Estimated by a model fitted to DFT

formula	space group	case	method	remark	result
4H-SiC	P63mc	Ag on Si's site next to Al on Si's site	surrogate DFT-HSE06	shallow levels aren't counted	ε(0/-) − Ev 0.58 eV
monoclinic hafnium oxide	-	defect pair of Zr incorporated on the Hf sublattice and interstitial Co	surrogate DFT-HSE06	shallow levels aren't counted	ε(2+/+) − Ev 2.77 eV
α-alumina	-	defect pair of Fe incorporated on the Al sublattice and Na incorporated on the Al sublattice	ML-DFT-HSE06	-	association energy (positive = bound) for Fe_Al⁰ + Na_Al⁻ → (Fe_Al-Na_Al)⁻ 1.02 eV
monoclinic ZrO2	P21/c	Ag on Zr's site next to P on Zr's site	ML-predicted DFT-HSE06	shallow levels aren't counted	ε(-/2-) − Ev 1.81 eV